Estimates, from a fitted model

For each compound: ML-estimated thermal conductivity [W/(m K)]; ML-estimated formation enthalpy [eV per atom]; ML-estimated highest Γ-point phonon frequency [cm-1]
Ba$_{3}$Er$_{2}$S$_{16}$Ta$_{4}$: 0.72 -1.7 432
Al$_{16}$Ir$_{7}$V$_{6}$: 6.8 -0.68 429
Bi$_{3}$ClS$_{4}$: 0.77 -0.48 299
O$_{7}$Se$_{3}$Si$_{2}$Yb$_{4}$: 3.05 -3.0 738
MoO$_{12}$Se$_{3}$Sm$_{2}$: 1.34 -2.1 930
Bi$_{2}$CeNi$_{2}$: 8.5 -0.47 210
SbI5 (P63/mmc): 0.498 -0.17 192
NdOSbTe$_{2}$: 1.13 -1.5 392